These notes report only estimates from a machine-learned model of what the named methods would give, not calculations or measurements. Some random noise has been added.

With exchange and correlation described by ML-HSE06, the pairwise binding energy for the nearest-neighbour pair of the Cr interstitial and C substituting for Ge in SiGe, ordered as zinc blende (the real alloy is random) (remark: all defects neutral) is 0.4 eV.
The ML-HSE06 prediction for the total binding energy of a vacancy decorated with one B and three Be on adjacent substitutional sites in Si (Fd-3m) (remark: all defects neutral) is about 5.4 eV.
Our ML-HSE06 estimate of the pairing energy (isolated neutral defects minus neutral pair, positive if bound) for Sc substituting for Si next to an interstitial O atom in SiGe (F-43m) is 0.5 eV.
The ML-HSE06 pair dissociation energy (energy needed to split the neutral pair into isolated neutral defects) for germanium containing the Cr-on-Ge substitution and a single Cu atom replacing Ge as nearest neighbours is about 0.10 eV.
Entry for Y occupying one Si site in the first coordination shell of one Zr atom in place of a host Ge atom in SiGe: ML-HSE06 binding energy (cost of moving the two defects far apart, all species neutral) = 2.65 eV.
